Task: estimate the ML-r²SCAN result for the LaZr6Mn9Ni13Ge3(101) surface [No. 107].
Answer: H2O adsorption energy (r2SCAN) -1.0 eV

Task: estimate the ML-r²SCAN+rVV10 with HSE06 band edges result for Re(0001) on KBr(001) (rock salt structure).
Answer: ΦBn 2.2 eV